Surrogate-model predictions

surrogate HSE gives a nearest-neighbor Ga_i–Ge_Ga pair in wurtzite GaN [P6_3mc] (remark: shallow levels aren't counted) a (0/2+) CTL above the VBM of 2.9 eV.